Surrogate-model predictions

formula  space group  system  method  result
monoclinic HfO2  -  rhenium incorporated on the hafnium sublattice paired with lutetium incorporated on the hafnium sublattice  estimated HSE06  pairing energy for neutral defects (positive means attraction) 3.54 eV
A-type La2O3  -  yttrium incorporated on the lanthanum sublattice paired with scandium incorporated on the lanthanum sublattice  surrogate HSE06  pairing energy for Sc_La^1+ + Y_La^0 -> (Sc_La-Y_La)^1+ (positive means attraction) 0.17 eV
AlN  -  tantalum incorporated on the aluminum sublattice paired with bromine incorporated on the nitrogen sublattice  estimated HSE06  pairing energy for Br_N^2+ + Ta_Al^1+ -> (Br_N-Ta_Al)^3+ (positive means attraction) -0.83 eV
Si  -  vanadium interstitial paired with tin at a substitutional site  surrogate HSE06  pairing energy for Sn_Si^0 + vanadium_i^0 -> (Sn_Si-vanadium_i)^0 (positive means attraction) 0.12 eV
zincblende SiC  -  phosphorus incorporated on the silicon sublattice paired with magnesium incorporated on the silicon sublattice  estimated HSE06  pairing energy for neutral defects (positive means attraction) 2.27 eV
h-BN  P63/mmc, hexagonal  oxygen incorporated on the nitrogen sublattice paired with lithium incorporated on the boron sublattice  ML-estimated HSE06  pairing energy for Li_B^1- + O_N^1+ -> (Li_B-O_N)^0 (positive means attraction) 3.56 eV
GaN  -  fluorine interstitial paired with chlorine incorporated on the nitrogen sublattice  surrogate HSE06  pairing energy for Cl_N^2+ + F_i^1- -> (Cl_N-F_i)^1+ (positive means attraction) 1.39 eV
beta-Ga2O3  C2/m, monoclinic  gallium-on-oxygen antisite defect paired with silver incorporated on the gallium sublattice  surrogate HSE06  pairing energy for Ag_Ga^2- + Ga_O^3+ -> (Ag_Ga-Ga_O)^1+ (positive means attraction) 3.61 eV
zinc-blende SiGe  F-43m  Zn on Si's site next to interstitial Cu, an ordered alloy  ML-predicted HSE06  pairing energy for Zn_Si^2- + Cu_i^1+ -> (Zn_Si-Cu_i)^1- (positive means attraction) 0.98 eV
zinc-blende GaAs  F-43m  Al on Ga's site next to Te on As's site  ML-estimated HSE06  pairing energy for neutral defects (positive means attraction) -0.01 eV
HfZrO4  Pc  Li on Zr's site next to Mg on Hf's site, an ordered alloy  ML-HSE06  pairing energy for Fermi energy at the conduction band edge (positive means attraction) -0.76 eV
CdTe  -  nitrogen incorporated on the tellurium sublattice paired with indium incorporated on the cadmium sublattice  ML-HSE06  pairing energy for Fermi energy at the valence band edge (positive means attraction) 0.48 eV